At the ML-r2SCAN level, tetragonal La2Pd3SnBi4 intermetallic (P-4m2) shows a plasma frequency of 3.47 eV.